Within ML-r2SCAN meta-GGA, MgCu2 on InAs(001) is found to have an interface energy of 0.45 J/m2.
Within ML-r2SCAN meta-GGA, Ca on AlGaN2(10-10) is found to have an interface energy of -0.27 J/m2.
the RhIn/Cd₂SeTe(110) interface was studied in ML-r2SCAN meta-GGA, where its interface energy equals 0.73 J/m2.
Within ML-r2SCAN meta-GGA, the Nb₆C₅/InGaAs₂(001) interface is found to have an interface energy of 1.07 J/m2.
the La₂Ni₃/BAs(110) interface was studied in ML-r2SCAN meta-GGA, where its interface energy equals -1.19 J/m2.
Ti3Rh5 on AlN(0001) was studied in ML-r2SCAN meta-GGA, where its interface energy equals 2.34 J/m2.
Within ML-r2SCAN meta-GGA, the MoIr/SiGe(110) interface is found to have an interface energy of 0.47 J/m2.
FeB4 on Si(001), with segregated Ga was studied in ML-r2SCAN meta-GGA, where its interface energy equals 1.37 J/m2.
the Ru₂B₃/4H-SiC(0001) interface was studied in ML-r2SCAN meta-GGA, where its interface energy equals 1.21 J/m2.
the NbCrN/diamond(001) interface was studied in ML-r2SCAN meta-GGA, where its interface energy equals 3.22 J/m2.
Within ML-r2SCAN meta-GGA, the FeGe/4H-SiC(0001̄) interface is found to have an interface energy of 2.22 J/m2.
the NbRh/4H-SiC(0001̄) interface was studied in ML-r2SCAN meta-GGA, where its interface energy equals 0.86 J/m2.